Machine-learning estimates, not calculations

ML-estimated HSE06 run on diamond-cubic Ge [Fd-3m], S on Ge's site next to Te on Ge's site (remark: shallow levels aren't counted) finished: transition level ε(0/2+) measured from the VBM = 0.65 eV
ML-predicted HSE06 run on 4H-SiC, complex of an interstitial vanadium atom and germanium substituting for silicon (remark: shallow levels aren't counted) finished: transition level ε(0/1+) measured from the VBM = 2.31 eV
ML-predicted HSE06 run on A-La2O3, hydrogen-chlorine pair (H(i)–Cl(O)) (remark: shallow levels aren't counted) finished: transition level ε(1-/0) measured from the VBM = 5.05 eV
surrogate HSE06 run on baddeleyite (ZrO2), tantalum-sodium pair (Ta(Zr)–Na(Zr)) (remark: shallow levels aren't counted) finished: transition level ε(3-/2-) measured from the VBM = 5.17 eV
surrogate HSE06 run on beta-Ga2O3, oxygen-barium pair (O(i)–Ba(Ga)) (remark: shallow levels aren't counted) finished: transition level ε(3-/1-) measured from the VBM = 3.49 eV
ML-predicted HSE06 run on cubic ZnTe, vacancy-fluorine pair (V(Te)–F(Te)) (remark: shallow levels aren't counted) finished: transition level ε(1+/3+) measured from the VBM = 0.73 eV
ML-HSE06 run on alpha-quartz SiO2 [P3221, no. 154], iron-bromine pair (Fe(Si)–Br(O)) (remark: shallow levels aren't counted) finished: transition level ε(1+/2+) measured from the VBM = 0.09 eV
surrogate HSE06 run on HfZrO4 [Pc, no. 7], titanium-barium pair (Ti(Zr)–Ba(Hf)), an ordered alloy (remark: shallow levels aren't counted) finished: transition level ε(0/1+) measured from the VBM = 0.73 eV
surrogate HSE06 run on diamond cubic Si [Fd-3m, no. 227], chromium-tellurium pair (Cr(i)–Te(Si)) (remark: shallow levels aren't counted) finished: transition level ε(0/1+) measured from the VBM = 1.1 eV
ML-estimated HSE06 run on 2H-WS2 [P63/mmc, no. 194], lithium-boron pair (Li(W)–B(W)) (remark: shallow levels aren't counted) finished: transition level ε(1-/0) measured from the VBM = 0.4 eV
estimated HSE06 run on cubic Y2O3 [Ia-3], Al on Y's site next to Mn on Y's site (remark: shallow levels aren't counted) finished: transition level ε(1-/0) measured from the VBM = 2.64 eV
surrogate HSE06 run on wurtzite BeO [P63mc, no. 186], hydrogen-phosphorus pair (H(i)–P(Be)) (remark: shallow levels aren't counted) finished: transition level ε(4-/2-) measured from the VBM = 8.77 eV
ML-predicted HSE06 run on rutile GeO2, cobalt-silicon pair (Co(i)–Si(Ge)) (remark: shallow levels aren't counted) finished: transition level ε(2+/3+) measured from the VBM = 0.53 eV
ML-predicted HSE06 run on 2H-WSe2, niobium-carbon pair (Nb(W)–C(Se)) (remark: shallow levels aren't counted) finished: transition level ε(2-/1-) measured from the VBM = 1.09 eV
ML-estimated HSE06 run on rutile TiO2 [P42/mnm, no. 136], strontium-magnesium pair (Sr(Ti)–Mg(Ti)) (remark: shallow levels aren't counted) finished: transition level ε(2-/0) measured from the VBM = 0.57 eV
ML-estimated HSE06 run on cubic GaAs, phosphorus-boron pair (P(Ga)–B(Ga)) (remark: shallow levels aren't counted) finished: transition level ε(1+/2+) measured from the VBM = 0.76 eV
ML-HSE06 run on rocksalt MgO, vacancy-zinc pair (V(Mg)–Zn(Mg)) (remark: shallow levels aren't counted) finished: transition level ε(2-/1-) measured from the VBM = 1.78 eV
ML-estimated HSE06 run on tetragonal SnO, indium-copper pair (In(Sn)–Cu(Sn)) (remark: shallow levels aren't counted) finished: transition level ε(2-/1-) measured from the VBM = 0.5 eV
ML-predicted HSE06 run on θ-Al2O3, tin-gallium pair (Sn(Al)–Ga(O)) (remark: shallow levels aren't counted) finished: transition level ε(1+/2+) measured from the VBM = 2.67 eV
surrogate HSE06 run on monoclinic HfO2 [P21/c], Cd on Hf's site next to interstitial C (remark: shallow levels aren't counted) finished: transition level ε(3-/2-) measured from the VBM = 4.23 eV
surrogate HSE06 run on zincblende GaSb, vacancy-arsenic pair (V(Ga)–As(Sb)) (remark: shallow levels aren't counted) finished: transition level ε(3-/2-) measured from the VBM = 0.48 eV
ML-HSE06 run on HfSiO4 [I41/amd, no. 141], sulfur-lutetium pair (S(O)–Lu(Hf)) (remark: shallow levels aren't counted) finished: transition level ε(1+/3+) measured from the VBM = 1.24 eV
estimated HSE06 run on BN [F-43m], Mg on B's site next to interstitial Cu (remark: shallow levels aren't counted) finished: transition level ε(2-/0) measured from the VBM = 5.49 eV
ML-predicted HSE06 run on wurtzite GaN [P63mc], Cl on N's site next to a vacancy of N (remark: shallow levels aren't counted) finished: transition level ε(0/1+) measured from the VBM = 3.13 eV
ML-predicted HSE06 run on zircon (ZrSiO4), manganese-rhenium pair (Mn(i)–Re(Si)) (remark: shallow levels aren't counted) finished: transition level ε(3+/4+) measured from the VBM = 2.32 eV